Estimates, from a fitted model

Table. ML-estimated total thermal conductivity [W/mK].
GePt3Cr (space group R-3) | 7.9
Cu2GaTe3 (copper gallium telluride) | 6.7
CoGeZr | 7.1
CuCr1.6Sn0.4S4 (copper chromium tin sulfide) | 1.68
Cs3Sb2Br6Cl3 | 0.313
SrAg4P2 (strontium silver phosphide) (space group R-3m) | 11.3
I2RbTl (space group I4/mcm) | 0.400
Rb3N (rubidium nitride) | 1.26
GdTlO2 (gadolinium thallium oxide) (space group R-3m) | 1.69
Zr0.448Sc0.672Ir0.98Sb0.9 | 4.76
O1.926Y0.1Zr0.9 (space group Fm-3m) | 2.87
Ti1.4Sc0.6N0.86 (titanium scandium nitride) | 25.1
Ca3.77Ho0.23Bi3 | 0.76
FeGe6Te2 | 3.67
Cs3AgS2 (cesium silver sulfide) | 0.62
ordered ZrAs0.5Sb0.5 | 9.3